Estimated by a model fitted to DFT

4H-SiC in P63mc, Mg-on-Si substitution immediately neighbouring one W atom in place of a host C atom by ML-estimated HSE06 (remark: shallow levels aren't counted) → energy of the +2/+1 transition below the conduction band bottom 3 eV
β-Si3N4, Y_Si-Mn_i complex by surrogate HSE06 (remark: shallow levels aren't counted) → E_C − ε(+1/0) 3.37 eV